| crystal | method | remark | Young's modulus [GPa] |
|---|---|---|---|
| amorphous N92H8 at 3.389 g/cm³ | ML-r2SCAN+rVV10 | a learned potential made the glass | 484 |
| a-Ag12Ge11Se28Te49 | ML-r2SCAN+rVV10 | a learned potential made the glass | 24.2 |